1. tetragonal ordered Ta1.75Nb0.25Ge (space group I4_1/acd): ML-DFT-r2SCAN bulk modulus 207 GPa
2. C20H36Sn2 (space group P-1): ML-r²SCAN+rVV10 bulk modulus 10.1 GPa
3. monoclinic Al3Ti2Sb6S12F11 (space group C2/c): ML-r²SCAN+rVV10 bulk modulus 30.7 GPa
4. tetragonal VTiSi (space group P4/nmm): ML-DFT-r2SCAN bulk modulus 167 GPa
5. tetragonal Ca5Sb2Te8 (space group I4/mmm): ML-DFT-r2SCAN bulk modulus 37.6 GPa
6. triclinic Mo15SnY16O48 (space group P-1): ML-r²SCAN+U bulk modulus 183 GPa
7. cubic NiMgP (space group F-43m): ML-DFT-r2SCAN bulk modulus 114 GPa
8. tetragonal Pt3GaZn6Ca3Li5Sr2 (space group P-4m2): ML-DFT-r2SCAN bulk modulus 45.6 GPa